Rough figures, taken from calculations and perturbed at random

approximate HSE06 gives migration of interstitial H in CdTe in F-43m (zinc-blende, charge -1) a long-range migration barrier (in all three dimensions) of 0.99 eV.